However they are worded, all statements below give machine-learned estimates of the named method's results, not calculations or measurements. Some random noise has been added.

Question: For a Mo–Na defect pair (Mo_i–Na_i) in corundum (Al2O3), what is the E_b for neutral defects (> 0 is attractive) in surrogate HSE? Answer: 0.35 eV.
For a substitutional P atom at the silicon(100) face beneath a layer of Rh$_2$Sb (remark: an idealized interface), surrogate r²SCAN gives the interface segregation energy (referenced to the dopant inside the semiconductor, negative if the best interface site attracts it) as -0.69 eV.
Our surrogate r²SCAN estimate of the best-site segregation energy (interface minus semiconductor interior) for S at a site normally held by Si at the interface that silicon(100) forms with scandium monogermanide (CrB type) (remark: an idealized interface) is -4.0 eV.
Based on surrogate HSE, the pairing energy for neutral defects (positive = bound) for Li on Ga's site next to Na on Ga's site in zinc-blende GaAs (F-43m) is estimated at 0.6 eV.
What does surrogate r²SCAN give for the interfacial work of separation (both surfaces relaxed, impurity retained by the one that binds it more strongly) of Ti-terminated pentatitanium trisilicide (10$\bar{1}$1) coated with titanium(0001), with 9.8e14 B atoms per square centimetre at the boundary (remark: not checked against measurements)? about 4.0 J/m².
At the surrogate HSE level, the complex binding energy (isolated defects minus complex) for neutral defects for Be on Si's site next to Ta on Si's site in zinc-blende SiGe (F-43m, an ordered alloy) is 1.21 eV.
Here the pair binding energy (positive = bound) for neutral defects for a complex of a native W interstitial and a vacant Se site in 2H-tungsten diselenide is given by surrogate HSE as 2.8 eV.
The pairing energy (neutral pair from neutral constituents, positive means attraction) for the Mn_Si–Cu_Si pair in zinc-blende SiGe (ordered alloy structure), according to surrogate HSE, is 0.4 eV.
In the surrogate r²SCAN description of one Cr atom in an interstitial position placed at the Mg$_2$La-on-silicon(111) interface (remark: an idealized interface), the energy of segregation (dopant at the optimal interface site minus dopant in the semiconductor) is about -1.68 eV.
For a system consisting of the Au_{Ge}-Hᵢ associate in diamond-cubic Ge (#227), the surrogate HSE binding energy (positive if they attract) (between neutral defects) is 1.32 eV.
Surrogate HSE Eb (neutral pair from neutral constituents, positive = bound) for the Sb_O-W_i associate in cuprite Cu2O: 1.5 eV.
Result for an interstitial C atom held at a vacancy whose nearest neighbours include two Al in Ge, surrogate HSE level, interstitial detachment energy (cost of moving the added interstitial far from the cluster, all species neutral): about 5.3 eV.
The table lists the surrogate HSE E_bind for neutral pair from neutral constituents (positive = bound) for a Ni-on-Hf substitution neighboring the Na interstitial in ferroelectric orthorhombic hafnium oxide as 6.4 eV.
Here the relaxed interfacial work of separation for a film of vanadium(110) on K-terminated potassium magnesium fluoride (001) with 2.1 N atoms per square nanometre at the interface (remark: not checked against measurements) is given by surrogate r²SCAN as 0.4 J/m².
Method: surrogate r²SCAN; property: segregation energy (minimum dopant energy over interface sites minus its energy within the semiconductor); structure: a single Sb atom replacing Si at the plane of contact between iridium monosilicide and silicon(110) (remark: an idealized interface); value: -0.87 eV.
Property: total association energy (energy released when the vacancy and all dopants come together, all species neutral); system: a complex of one vacancy and two Mg and two As on adjoining lattice sites in Si; surrogate HSE value: about 7.15 eV.
Turning to the (Te(Se) + S(i)) complex in zinc-blende ZnSe, the surrogate HSE pair binding energy (energy cost of separating the pair) for neutral pair from neutral constituents amounts to 0.8 eV.
With the surrogate HSE functional, the binding energy E$_b$ (> 0 is attractive) for neutral pair from neutral constituents for interstitial Co next to interstitial Nb in zinc-blende SiGe (F-43m, an ordered alloy) works out to 1.37 eV.
